Estimated by a model fitted to DFT

Q: What does ML-predicted HSE06 give for the potassium–nitrogen complex (Kᵢ–Nᵢ) in bixbyite indium oxide [Ia-3]?
A: The Eb (Kᵢ• + Nᵢ′ ⇌ (Kᵢ-Nᵢ)×, > 0 is attractive) is 0.89 eV.

Task: estimate the estimated HSE06 result for Sn on Ga's site next to interstitial N in wurtzite GaN [P63mc].
Answer: Eb (Sn_Ga• + Nᵢ′ ⇌ (Sn_Ga-Nᵢ)×, > 0 is attractive) 0.68 eV

Q: What does estimated HSE06 give for Sn on Si's site next to interstitial Fe in β-Si3N4 [P63/m]?
A: The Eb (Sn_Si× + Feᵢ•• ⇌ (Sn_Si-Feᵢ)••, > 0 is attractive) is 0.24 eV.

Task: estimate the estimated HSE06 result for Ta on W's site next to interstitial O in 2H-WSe2 [P63/mmc].
Answer: Eb (neutral pair from neutral constituents, > 0 is attractive) 0.39 eV